Surrogate-model predictions

cubic Ta(110)/cubic NaBr(100) interface by ML-r2SCAN+rVV10 (remark: this method failed a lab check: work of separation) → W_sep 0.4 J/m2
interface between Zr(0001) and tugarinovite-structured WO₂(100) by ML-r2SCAN+rVV10 (remark: this method has passed no lab check, and failed one on pairs that react) → W_sep 3.4 J/m2
I4/mcm Hf2Si(101) on P4/mmm FeNi(101) by ML-r2SCAN+rVV10 → W_sep 3.64 J/m2
cubic Ag(111)/cubic Po(100) interface by ML-r2SCAN+rVV10 → W_sep 1.14 J/m2
cubic Nb₃Ge(100)/tetragonal CaHCl(001) interface by ML-r2SCAN+rVV10 (remark: this method failed a lab check: work of separation) → W_sep 0.65 J/m2
orthorhombic Ru₅Si₃(100)/cubic Si(100) interface by ML-r2SCAN+rVV10 (remark: this method failed a lab check: work of separation) → W_sep 4.18 J/m2
cubic ZrRh₃(100)/cubic TbMg(100) interface by ML-r2SCAN+rVV10 → W_sep 4.45 J/m2
I4/mmm MoSi2(110) on Fm-3m Na2Te(111) by ML-r2SCAN+rVV10 (remark: this method failed a lab check: work of separation) → W_sep 0.62 J/m2
tetragonal Pd₄Se(001)/cubic LaRh₂(110) interface by ML-r2SCAN+rVV10 → W_sep 3.9 J/m2
hexagonal LaZn₅(101̄0)/cubic GdSb(100) interface by ML-r2SCAN+rVV10 → W_sep 1.63 J/m2
P63/mcm Ti5Si3(0001) on P-3m1 NiTe2(0001) by ML-r2SCAN+rVV10 → W_sep 2.36 J/m2
orthorhombic HfTe₅(021)/tetragonal Pd₄Se(100) interface by ML-r2SCAN+rVV10 → W_sep 1.89 J/m2
hexagonal ZrB₂(101̄1)/cubic Mg₂Sn(111) interface by ML-r2SCAN+rVV10 (remark: this method failed a lab check: work of separation) → W_sep 1.47 J/m2
tetragonal Ba₂OTe(001)/cubic BaO(100) interface by ML-r2SCAN+rVV10 → W_sep 0.32 J/m2
Ca(001) on Ti-ended Ti2GaC(0001) (211 MAX structure) by ML-r2SCAN+rVV10 (remark: this method has passed no lab check, and failed one on pairs that react) → W_sep 2.04 J/m2
cubic InTe(111)/hexagonal Hf₅Si₃(0001) interface by ML-r2SCAN+rVV10 → W_sep 3.05 J/m2